Surrogate-model predictions

crystal & theory & remark & ideal work of separation [J m-2] \\
\hline
P-3m1 Pr$_2$O$_2$S(0001) with a F-43m BeS(100) overlayer & estimated r2SCAN+rVV10 & - & 1.4 \\
R-3m As(0001) with an Immm Nb$_3$B$_4$(101) overlayer & estimated r2SCAN+rVV10 & - & 2 \\
I4$_1$/a CaWO$_4$(001) with a Fd-3m PrPt$_2$(100) overlayer & estimated r2SCAN+rVV10 & this method failed a lab check: work of separation & 1.4 \\
F-43m AlAs(110) with an I4/mmm Sr$_3$Ti$_2$O$_7$(001) overlayer & estimated r2SCAN+rVV10 & - & 1.1 \\
P-3m1 SiTe$_2$(10-10) with a Fm-3m Pb(110) overlayer & estimated r2SCAN+rVV10 & - & 0.4 \\
Pnma Na2S5(001) on R-3 MnTiO3(10-14) & estimated r2SCAN+rVV10 & - & 0.7 \\
R-3m RbLaO$_2$(10-14) with a P-4m2 AlGaAs$_2$(112) [zincblende (110)] overlayer & estimated r2SCAN+rVV10 & - & 0.4 \\
F-43m BeS(110) on P213 RuGe(110) & estimated r2SCAN+rVV10 & - & 1.2 \\
P6$_3$mc GaN(10-10) with a Cmcm Hf$_3$AlN(021) overlayer & estimated r2SCAN+rVV10 & this method failed a lab check: work of separation & 3.2 \\
Fm-3m Ag(100) on Pnma Sr2Sn(100) & estimated r2SCAN+rVV10 & this method failed a lab check: work of separation & 1.3 \\
P63/mmc WSe2(0001) on Pnma LaYO3(100) & estimated r2SCAN+rVV10 & - & 0.4 \\
Pm-3m YbHg(110) with a Cmcm ZrSi$_2$(021) overlayer & estimated r2SCAN+rVV10 & - & 2.1 \\
P31c Si$_3$N$_4$(10-10) with a Pm-3m ZrRu(110) overlayer & estimated r2SCAN+rVV10 & this method failed a lab check: work of separation & 3.6 \\
Pnnm NiSb2(110) on P6/mmm ThNi2(10-11) & estimated r2SCAN+rVV10 & - & 2.6 \\
P63/mmc Ti2GaC(10-10) on Im-3m V(110) & estimated r2SCAN+rVV10 & - & 3.1 \\
Pnma Sr$_3$GeO(010) with a Fm-3m TiC(100) overlayer & estimated r2SCAN+rVV10 & this method failed a lab check: work of separation & 1.2 \\
Fm-3m LiBr(100) with a Pnma ZrPtGe(100) overlayer & estimated r2SCAN+rVV10 & this method failed a lab check: work of separation & 1 \\
Pm-3m PrCd(111) on Fd-3m YIr2(111) & estimated r2SCAN+rVV10 & - & 4.1 \\
P4mm BaTiO$_3$(210) with an I-42d CuAlTe$_2$(110) overlayer & estimated r2SCAN+rVV10 & - & 1.1 \\
Na(110) on C-ended W2C(110) (ζ-Fe2N structure) & estimated r2SCAN+rVV10 & this method has passed no lab check, and failed one on pairs that react & 1.5 \\
R-3m B13C2(0001) on Fm-3m AgBr(100) & estimated r2SCAN+rVV10 & this method failed a lab check: work of separation & 1.3 \\
P-6m2 WC(10-11) on I4/mmm Pt2Si(100) & estimated r2SCAN+rVV10 & - & 3.9 \\
P2$_1$/c NdS$_2$(100) with a Fdd2 Y$_3$Ge$_5$(001) overlayer & estimated r2SCAN+rVV10 & this method failed a lab check: work of separation & 1 \\
Fm-3m LaMg$_3$(111) with a Fm-3m HfB$_{12}$(111) overlayer & estimated r2SCAN+rVV10 & - & 4.2 \\
I4/mcm Ta$_5$Si$_3$(110) with an I4/mmm Pt$_2$Si(101) overlayer & estimated r2SCAN+rVV10 & - & 4.2 \\
Fdd2 PdF$_4$(010) with a P6$_3$mc ZnO(10-10) overlayer & estimated r2SCAN+rVV10 & - & 1.3 \\
Fd-3m TiW(100) [bcc (100)] with a Fm-3m ScSb(100) overlayer & estimated r2SCAN+rVV10 & - & 2.1 \\
P2/c ZnWO$_4$(110) with a Fm-3m Ag(110) overlayer & estimated r2SCAN+rVV10 & this method failed a lab check: work of separation & 0.9 \\
P4/mmm TaRu(101) with an I4$_1$md NbP(001) overlayer & estimated r2SCAN+rVV10 & - & 4.3 \\
Fm-3m Co(111) with an Im-3m W(100) overlayer & estimated r2SCAN+rVV10 & - & 5.1 \\
I4/mcm W$_5$Si$_3$(100) with an I4/mcm Ni$_2$B(101) overlayer & estimated r2SCAN+rVV10 & - & 3.5 \\
Be(0001)/HfO$_2$(−111) (baddeleyite structure) interface & estimated r2SCAN+rVV10 & this method failed a lab check: a work of adhesion's change between two substrates & 1.2 \\